ML-DFT-r2SCAN predicts that tetragonal Mg₃NbIr₄ (P4/mmm) has a Poisson ratio of 0.273.